At the ML-r²SCAN level, NdMnIrSi<sub>2</sub> (P4/nmm, no. 129) shows a reflectance (450 nm) of 44.2 %. At the ML-r²SCAN level, Mg3NiIr4 (R-3m) shows a reflectance (450 nm) of 56.8 %. According to ML-r²SCAN, Lu2TiAuO (P4/mmm) has a reflectance (450 nm) of 47.7 %. According to ML-r²SCAN, Sr<sub>2</sub>Pt<sub>7</sub>AlSi<sub>3</sub> (I-4m2, no. 119) has a reflectance (450 nm) of 51.5 %. According to ML-r²SCAN, Nb<sub>6</sub>Ir<sub>7</sub>Al<sub>16</sub> (Fm-3m, no. 225) has a reflectance (450 nm) of 49.6 %. At the ML-r²SCAN level, Fe<sub>9</sub>CoCuIrPd<sub>2</sub> (P4/mmm, no. 123) shows a reflectance (450 nm) of 53.9 %. According to ML-r²SCAN, Zr<sub>3</sub>IrAu<sub>2</sub> (Cmmm, no. 65) has a reflectance (450 nm) of 38.0 %. At the ML-r²SCAN level, La2Mg14Ga3 (P42/mcm) shows a reflectance (450 nm) of 69.5 %. According to ML-r²SCAN, Sr3InGaSi2 (Imm2) has a reflectance (450 nm) of 45.0 %. According to ML-r²SCAN, Ca<sub>3</sub>Pt<sub>4</sub>Si<sub>4</sub> (Immm, no. 71) has a reflectance (450 nm) of 46.4 %. At the ML-r²SCAN level, CaRuAs2 (P4/nmm) shows a reflectance (450 nm) of 46.9 %. At the ML-r2SCAN+rVV10 level, Co<sub>9</sub>Ag<sub>4</sub>Te<sub>2</sub>SeS<sub>13</sub> (P-4m2, no. 115) shows a reflectance (450 nm) of 39.0 %.